Q: What does ML-r²SCAN give for AuAg2Sc10MgLa3 (#216)?
A: The E_form is -0.13 eV/atom.

Task: estimate the ML-r²SCAN+rVV10 result for Pm-3m BaNbO3 (110) deposited on Cm B4C (010) (remark: this method failed a lab check).
Answer: work of interfacial separation 2.59 J/m2

Task: estimate the ML-r²SCAN with HSE06 band edges result for a TiPt8/Ga2AsP (001) stack (remark: this method failed a lab check).
Answer: barrier height Φ_Bn 1.08 eV

Q: What does ML-r²SCAN+rVV10 give for Pm-3m RbCaF3 (100) deposited on Pbcm CaNb2O4 (100), lattice match 2 (remark: this method failed a lab check)?
A: The work of interfacial separation is 1.00 J/m2.

Task: estimate the ML-r²SCAN with HSE06's shift result for amorphous Si57Al22Na21 oxynitride with 30% N (remark: a learned potential made the glass; this method failed a lab check).
Answer: predicted Tauc gap 5.33 eV

Task: estimate the ML-r²SCAN+rVV10 result for the (0001) surface plane of SnCoFeTa2Sb (#160) (from the bulk band edges).
Answer: ionization energy 4.51 eV

Q: What does ML-HSE06 give for La on Ca's site in CaO3 (P-421m) (remark: further charges may be stable)?
A: The transition level ε(+1/0) measured from the VBM is 3.40 eV.

Q: What does ML-r²SCAN give for SrRhZrGe (#119)?
A: The bulk modulus B_0 is 75 GPa.

Task: estimate the ML-r²SCAN with HSE06 band edges result for a GdB2/SiGe (100) stack (remark: this method failed a lab check; 4f levels left out).
Answer: barrier height Φ_Bn 0.49 eV

Task: estimate the ML-r²SCAN result for AgPt6Fe (#97).
Answer: Drude plasma energy ħΩ_p 4.87 eV

Task: estimate the ML-r²SCAN+rVV10 result for P63mc MoN (11-20) deposited on P42/mnm MoO2 (100), lattice match 3 (remark: this method failed a lab check).
Answer: work of interfacial separation 2.60 J/m2

Task: estimate the ML-r²SCAN result for Zr15Ti5B16 (I4/mmm).
Answer: E_form -0.68 eV/atom

Q: What does ML-r²SCAN give for the (100) surface plane of MnK3H5 (#140) (from the bulk band edges)?
A: The ionization energy is 3.24 eV.

Task: estimate the ML-r²SCAN, quasi-harmonic to first order result for BiNi3 (#139).
Answer: average linear CTE at 300 K (r2SCAN) 16.0 ppm/K

Task: estimate the ML-r²SCAN+rVV10 result for the Cd (0001)–TiSi-terminated Mn5Si3-structured Ti5Si3 (10−11) interface (remark: this method failed a lab check).
Answer: work of separation (WoS) 1.89 J/m2

Task: estimate the ML-r²SCAN result for the (111) surface plane of ordered Hf0.5Ti0.5Ir (#225).
Answer: E_vac − E_F 3.49 eV